Machine-learning estimates, not calculations

Crystal & System & Method & Remark & (+/0) charge transition level above the VBM [eV] \\
\hline
4H-SiC & phosphorus-cobalt pair (P_C–Co_i) & estimated HSE06 hybrid DFT & shallow levels aren't counted & 2.48 \\